Approximate values from a learned model for materials that may not exist (not simulated directly):

[ML-HSE06] (010) Na2MgP2O7 surface [#2], from the bulk band edges: ionization potential = 7.48 eV
[ML-HSE06] AlPO4 [R-3], (11-20) surface, from the bulk band edges: ionization potential = 9.68 eV
[ML-HSE06] (110) K2ZnV2O7 surface [#15], from the bulk band edges: ionization potential = 7.60 eV
[ML-HSE06] (100) Na3ScRh2O6 surface [#4], from the bulk band edges: ionization potential = 4.10 eV